Neural-network predictions for known or invented materials

Ti7V6Cr5SiC6 (space group Immm) | ML-DFT (r2SCAN) | intrinsic resistivity at 300 K 76 μΩ-cm
LiLaCo9Ni16 (space group R-3) | ML-DFT (r2SCAN) | intrinsic resistivity at 300 K 11.7 μΩ-cm
Zr8P5N3 (space group R-3m) | ML-DFT (r2SCAN) | intrinsic resistivity at 300 K 41.5 μΩ-cm
Au7Ca (space group Fm-3m) | ML-DFT (r2SCAN) | intrinsic resistivity at 300 K 9.6 μΩ-cm
Fe4AuC3 (space group P63/mmc) | ML-DFT (r2SCAN) | intrinsic resistivity at 300 K 41.9 μΩ-cm
SrTi2Nb2PbC3 (space group P-3m1) | ML-DFT (r2SCAN) | intrinsic resistivity at 300 K 29.6 μΩ-cm
Th2ZrC3 (space group P-3m1) | ML-DFT (r2SCAN) | intrinsic resistivity at 300 K 63 μΩ-cm
Sr3Y2Sb2Pd3 (space group I-42m) | ML-DFT (r2SCAN) | intrinsic resistivity at 300 K 81 μΩ-cm
Mn3Sc2 (space group Pnma) | ML-DFT-PBEsol | intrinsic resistivity at 300 K 188 μΩ-cm
LaCo3Pt4Si14 (space group R3) | ML-DFT-PBEsol | intrinsic resistivity at 300 K 38.8 μΩ-cm
YbRu2Ge2 (space group I4/mmm) | ML-DFT (r2SCAN) | intrinsic resistivity at 300 K 21.4 μΩ-cm
Pd2Pt9Sb (space group P4/mmm) | ML-DFT (r2SCAN) | intrinsic resistivity at 300 K 41.0 μΩ-cm
CeZn2 (space group Imma) | ML-DFT (r2SCAN) | intrinsic resistivity at 300 K 86 μΩ-cm
YIn5 (space group P6/mmm) | ML-DFT (r2SCAN) | intrinsic resistivity at 300 K 29.3 μΩ-cm
Zr2RhSb3 (space group P-4m2) | ML-PBEsol + spin-orbit coupling | intrinsic resistivity at 300 K 49 μΩ-cm
Ag3InSe4 (space group I-42m) | ML-DFT-PBEsol | intrinsic resistivity at 300 K 75 μΩ-cm